Within ML-HSE06 hybrid DFT, Mg_Sc in YSc2N3 (space group P-3m1, #164) (remark: further charges may be stable) is found to have a (0/-1) level relative to the valence band maximum of 0.00 eV.

SrNi6Ge2 (space group Pa-3, #205) was studied in ML-r2SCAN meta-GGA, where its modulus of rigidity equals 55 GPa.

Within ML-r2SCAN+U, a neutral O vacancy in Sr2YMoO6 (space group P-1) (O-rich) is found to have an E_f of 5.16 eV.

BaSi2AsSe3S2 (space group P-1, #2) was studied in ML-r2SCAN and r2SCAN+rVV10, where its εs equals 9.5.

Nb3MoMn8 (space group P3m1, #156) was studied in ML-r2SCAN meta-GGA, where its ħω_p equals 1.34 eV.

Gd2AsPO8 (space group Cm) was studied in ML-r2SCAN meta-GGA, where its average LTC at 300 K excluding isotope scattering, from r2SCAN Boltzmann transport calculations equals 3.4 W m⁻¹ K⁻¹.

Na4MgAlAs3 (space group P21/c) was studied in ML-r2SCAN+rVV10 (remark: without LO-TO splitting), where its maximum zone-center phonon frequency (no LO-TO splitting) equals 377 1/cm.

amorphous BTeSe (atomic ratio B:Te:Se = 11:39:50) was studied in ML-r2SCAN+rVV10 (remark: a learned potential made the glass), where its energy of formation from the elements equals -0.02 eV atom⁻¹.

Within ML-r2SCAN+rVV10, V_S^{0} in CdGaPS (space group R3m, #160) (S-rich) is found to have an E_f of 2.77 eV.

A neutral O vacancy in NiSn(NO4)2 (space group Pm) (O-rich) was studied in ML-r2SCAN+U, where its E_f equals 1.49 eV.

CuNbO4 (space group C2/m) was studied in ML-r2SCAN meta-GGA, where its modulus of rigidity equals 53 GPa.

Within ML-r2SCAN+rVV10 with HSE06 band edges, the cubic NaBr (110)/tetragonal AlInP2 (100) [zincblende (110)] heterojunction, fit 2 is found to have an Ev(NaBr) - Ev(AlInP2) of -2.63 eV.